Note: every value here is a machine-learned estimate of the named method's result; none was calculated or measured. Some random noise has been added.

This section concerns a complex of a Te dopant on an O site and a Sr dopant on an In site (Te_O–Sr_In) in bixbyite indium sesquioxide, whose binding energy (positive if they attract) (between neutral defects) in estimated HSE06 is 1.4 eV.
With the estimated HSE06 functional, the binding energy (positive if they attract) (between neutral defects) for the B-N pair (B_Ca–Nᵢ) in fluorite CaF₂ works out to about 6.1 eV.
Here the best-site segregation energy (interface minus semiconductor interior) for vanadium at an interstitial site sitting between the SrGe film and the Si (110) surface (remark: an idealized interface) is given by estimated r2SCAN as -1.1 eV.
Turning to Ag (001) on Nb2O5 (111) with 6.0e14 atoms/cm² of Zr between them (remark: this method failed a lab check: a work of adhesion's change between two substrates), the estimated r2SCAN+rVV10 work of adhesion (energy per area to part the interface into relaxed surfaces, leaving the impurity where the energy is lower) amounts to 1.2 J/m^2.
The relaxed adhesion energy (work per area to split the interface, minimized over which surface keeps the impurity) for Cu (001) on N-ended tungsten carbide-structured TaN (0001) with a sheet density of 1.9e14 H atoms per cm² where the two meet (remark: not checked against measurements), according to estimated r2SCAN, is 1.8 J/m^2.
The estimated r2SCAN number for the minimum segregation energy (interface minus semiconductor interior, at the most favourable site) of one C atom in an interstitial position located at the Ge (001)/Zn boundary (remark: an idealized interface) is about -2.4 eV.
The predicted complex binding energy (energy released on pairing) for neutral pair from neutral constituents for the Se_{Ge}–F_{Si} pair in zinc-blende SiGe (an ordered alloy), using estimated HSE06, is about 2.0 eV.
Q: What is the estimated HSE06 binding energy (positive if they attract) (between neutral defects) for Co on Si's site next to interstitial Cu in diamond cubic Si (Fd-3m)? A: 1.9 eV.
The value we adopt for the estimated HSE06 E_b (energy cost of separating the pair) for neutral pair from neutral constituents of V_In–Ag_Ga in InGaZnO4 (P2/m, No. 10, ordered arrangement of the alloy atoms) is 0.48 eV.
The table lists the estimated r2SCAN segregation energy (dopant energy at the best interface site minus that inside the semiconductor) for a single B atom replacing Ge at the CaGe/Ge (110) interface (remark: an idealized interface) as -0.5 eV.
The segregation energy (dopant energy at the best interface site minus that inside the semiconductor) that estimated r2SCAN assigns to Ti at an interstitial site at the interface of NiSi2 (fluorite type) on SiGe (001) (remark: an idealized interface) is about -2.00 eV.
